Machine-learning estimates, not calculations

Within surrogate r2SCAN+rVV10, CoSi<sub>2</sub> (111)/AlP (111)A (remark: this method failed a lab check: work of separation) is found to have a work of separation of 1.8 J/m².
Within surrogate r2SCAN+rVV10, CoSn<sub>2</sub> (101)/ThRh<sub>3</sub> (100) is found to have a work of separation of 3.57 J/m².
NiSb<sub>2</sub> (101)/NbB (010) was studied in surrogate r2SCAN+rVV10, where its work of separation equals 3 J/m².
Within surrogate r2SCAN+rVV10, ZrTe<sub>2</sub> (0001)/CuInO<sub>2</sub> (01-12) (remark: this method failed a lab check: work of separation) is found to have a work of separation of 0.51 J/m².